* Pb$_3$La(CN$_2$)$_2$F$_5$ (Cm, monoclinic): ML-HSE06 hybrid DFT predicted bandgap energy 3.76 eV
* Mg4HfW2O12 (R-3): ML-HSE06 hybrid DFT predicted bandgap energy 4.58 eV
* LiLuP2O7 (P21/c): ML-HSE06 hybrid DFT predicted bandgap energy 7.41 eV
* Ba$_2$Sn$_5$As$_2$Pb$_3$O$_{10}$ (P-1, triclinic): ML-HSE06 hybrid DFT predicted bandgap energy 1.74 eV